Reminder to self: ML-estimated highest zone-center phonon frequency of CaIr0.66Pd0.34O3 = 18.2 THz. Reminder to self: ML-estimated highest zone-center phonon frequency of Rb3NbS4 = 12.4 THz. Reminder to self: ML-estimated highest zone-center phonon frequency of Zn2Si = 9.08 THz. Reminder to self: ML-estimated highest zone-center phonon frequency of Tl2CdGeS4 = 11.6 THz.